- monolayer MoS2 supported on PtTe2: ML-r²SCAN+rVV10 with HSE06 band edges (remark: this method failed a lab check) electron barrier 0.4 eV
- glassy SiTaYOxNy (Si:Ta:Y = 39:35:26, O:N = 71:29): an ML model of a learned potential density 5.5 g/cm³
- In4Mg3Sr2 (Cmce): ML-r2SCAN plasma frequency 3.7 eV
- Cd2La5O2 (Ima2): ML-r²SCAN+rVV10 shear modulus 19 GPa
- melt-quenched amorphous B11Co23Fe66: ML-r2SCAN (remark: a learned potential made the glass) density 7.7 g/cm³
- Au6Sn4Co5 (P2/m): ML-r2SCAN resistivity at 300 K 36 μΩ cm
- amorphous Zn0.7Hf0.3O1.3 on SiGe3: ML-r²SCAN with hybrid band edges (remark: a learned potential made the glass; this method failed a lab check) electron barrier 0.8 eV
- ZrOS (P213), Y on Zr's site: ML-DD-RSH-CAM (remark: further charges may be stable) transition level above valence band (0/-1) 0.3 eV
- ReZr6CrTe16 (I422): ML-r2SCAN estimated band gap 0.0 eV
- HfW2(100) covered by PbS(100): ML-r²SCAN+rVV10 (remark: this method failed a lab check) work of separation 3.1 J/m²
- amorphous Ge32As16Se52: ML-r²SCAN with HSE06's shift (remark: a learned potential made the glass; this method failed a lab check) estimated Tauc gap 1.2 eV
- Pd3Pb2O5 (P42/m): ML-r²SCAN+U bulk modulus 112 GPa
- In5Tl3Se8 (P-4m2), temperature: 300: ML-r2SCAN mean lattice thermal conductivity with one isotope of each element at 300 K by the Boltzmann equation in r2SCAN 0.5 W/(m K)
- BaCa5S6 (P213): ML-r2SCAN estimated band gap 3.1 eV
- SrIrLi4 (Cmcm): ML-r2SCAN estimated band gap 0.0 eV
- Fm-3m Fe3Si(100) on P63mc AlN(10-10): ML-r²SCAN+rVV10 with HSE06 band edges (remark: this method failed a lab check) electron barrier 2.8 eV
- TiAl/GaN(0001): ML-r2SCAN interface energy -1.8 J/m²
- Ac4PbSe3 (I4/mmm), (100) facet: ML-r2SCAN work function 2.5 eV
- PtLaSi4 (C2/m): ML-r2SCAN energy of formation -0.6 eV per atom
- Mg3Li (P4/nmm): ML-r2SCAN shear modulus 19 GPa
- SrICl3 (P21/c): ML-r²SCAN+U+rVV10 hole mass 4 m_e
- TiNbC2 (R-3m), (10-14) facet: an ML model of the study of adsorption in HSE06+D4 (starting from r²SCAN's structures) adsorption energy of H by HSE06+D4 -0.1 eV
- Hf5Si3/ZnO(000-1): ML-r²SCAN with HSE06 band edges (remark: this method failed a lab check) electron barrier 0.1 eV
- O4H12Cl3CuN2 (C2/c): ML-r²SCAN+rVV10 mean electron mass 13 electron masses
- ordered In0.2Al0.8Sb (Cmc21), (100) facet: ML-r2SCAN surface energy 0.5 J/m²
- AgRb2As (Cmcm), temperature: 300: ML-r2SCAN mean lattice thermal conductivity with one isotope of each element at 300 K by the Boltzmann equation in r2SCAN 0.9 W/(m K)
- Ga2HfSe4 (P4/nnc): ML-r²SCAN+rVV10 energy of formation -0.9 eV per atom
- Rh5As (P4/mmm): an ML model of the bands' velocities (r²SCAN, with PBEsol's spin-orbit correction) plasma energy in r2SCAN 5.2 eV
- Cu2In5AlTe4S3 (P4), (100) facet: ML-r2SCAN surface energy 0.3 J/m²
- AgNi2V6AlO18 (I-42m): ML-r2SCAN static permittivity 11
- glassy AlSiOxNy (Al:Si = 66:34, O:N = 72:28): ML-HSE06 (remark: a learned potential made the glass) estimated gap with tail states 4.3 eV
- SrB5O7N (Cc): an ML model of an optimally tuned hybrid with spin-orbit coupling estimated band gap 9.2 eV